Estimated by a model fitted to DFT

hexagonal GaN, interstitial Cl next to interstitial Na | ML-HSE06 | complex binding energy with E_F at the valence band's top -0.09 eV